monoclinic NaCa$_2$Lu$_2$AsS$_4$ in C2/m, No. 12, at 300 K by ML-r2SCAN+rVV10 => isotopically pure lattice thermal conductivity 5.7 W/(m K)
Ca2ZnN2 in C2/m, temperature: 300 by ML-r2SCAN => mean lattice thermal conductivity with one isotope of each element at 300 K by the Boltzmann equation in r2SCAN 7.2 W/(m K)
MgZnMoO5 in I41md, at 300 K by ML-r2SCAN => isotopically pure lattice thermal conductivity 2.78 W/(m K)
orthorhombic Sr$_2$TlGaS$_5$ in Cmc2$_1$, No. 36, at 300 K by ML-r2SCAN => isotopically pure lattice thermal conductivity 1.09 W/(m K)
orthorhombic CaGa$_2$Te$_4$ in Cccm, No. 66, at 300 K by ML-r2SCAN+rVV10 => isotopically pure lattice thermal conductivity 1.46 W/(m K)
tetragonal Ba$_2$SiAs$_4$ in I-42d, No. 122, temperature: 300 by ML-r2SCAN => mean lattice thermal conductivity with one isotope of each element at 300 K by the Boltzmann equation in r2SCAN 1.03 W/(m K)
hexagonal NaGeN in P6$_3$/mmc, No. 194 by ML-r2SCAN => mean lattice thermal conductivity with one isotope of each element at 300 K by the Boltzmann equation in r2SCAN 20.1 W/(m K)
orthorhombic CdAlSbS in Pca2$_1$, No. 29, temperature: 300 by ML-r2SCAN+rVV10 => mean lattice thermal conductivity with one isotope of each element at 300 K by the Boltzmann equation in r2SCAN 6.2 W/(m K)
defect chalcopyrite MnGa$_2$S$_4$ by ML-r2SCAN+rVV10 => mean lattice thermal conductivity with one isotope of each element at 300 K by the Boltzmann equation in r2SCAN 11.4 W/(m K)
Ba3TiAs4 in Pnma, at 300 K by ML-r2SCAN+rVV10 => isotopically pure lattice thermal conductivity 1.15 W/(m K)
triclinic CsAlAs$_2$Se$_4$S in P1, No. 1, at 300 K by ML-r2SCAN+rVV10 => isotopically pure lattice thermal conductivity 0.56 W/(m K)
rhombohedral Bi$_3$SbS$_6$ in R-3m, No. 166, temperature: 300 by ML-r2SCAN+rVV10 => mean lattice thermal conductivity with one isotope of each element at 300 K by the Boltzmann equation in r2SCAN 1.47 W/(m K)
orthorhombic Ge$_2$GaSbC$_4$ in Pmn2$_1$, No. 31, at 300 K by ML-r2SCAN => isotopically pure lattice thermal conductivity 127 W/(m K)
orthorhombic Be$_4$H$_4$BrCl$_3$ in Cmc2$_1$, No. 36 by ML-r2SCAN+rVV10 => mean lattice thermal conductivity with one isotope of each element at 300 K by the Boltzmann equation in r2SCAN 3.23 W/(m K)
monoclinic MgSnGe$_2$O$_6$ in C2/c, No. 15, at 300 K by ML-r2SCAN => isotopically pure lattice thermal conductivity 2.76 W/(m K)
Cs4Pa2AlIn3Se12 in P21, temperature: 300 by ML-r2SCAN => mean lattice thermal conductivity with one isotope of each element at 300 K by the Boltzmann equation in r2SCAN 0.35 W/(m K)